{"formula": "monoclinic CsIn5Te8", "sg": "P2", "case": "temperature: 300", "xc": "ML-r2SCAN+rVV10", "r2SCAN-BTE orientationally averaged lattice thermal conductivity at 300 K in the isotopically pure limit [W/mK]": 0.72}
{"formula": "Y2CoCrO6", "sg": "R-3", "case": "at 300 K", "xc": "ML-r2SCAN+U", "κL (isotopically pure) [W/mK]": 4.7}
{"formula": "GdEr3Hf2Se2O8", "sg": "Pnma", "case": "temperature: 300", "xc": "ML-r2SCAN", "r2SCAN-BTE orientationally averaged lattice thermal conductivity at 300 K in the isotopically pure limit [W/mK]": 3.23}
{"formula": "RaSrCaSeO6", "sg": "F-43m", "case": "at 300 K", "xc": "ML-r2SCAN", "κL (isotopically pure) [W/mK]": 2.15}
{"formula": "K2Al2Sb2O7", "sg": "P-3m1", "case": "at 300 K", "xc": "ML-r2SCAN", "κL (isotopically pure) [W/mK]": 2.41}
{"formula": "SrB2S4", "sg": "Cccm", "xc": "ML-r2SCAN", "r2SCAN-BTE orientationally averaged lattice thermal conductivity at 300 K in the isotopically pure limit [W/mK]": 8.8}
{"formula": "WTe2", "sg": "R3m", "xc": "ML-r2SCAN+rVV10", "r2SCAN-BTE orientationally averaged lattice thermal conductivity at 300 K in the isotopically pure limit [W/mK]": 19.6}
{"formula": "Ca2GeS4", "sg": "Cmmm", "case": "temperature: 300", "xc": "ML-r2SCAN+rVV10", "r2SCAN-BTE orientationally averaged lattice thermal conductivity at 300 K in the isotopically pure limit [W/mK]": 6.4}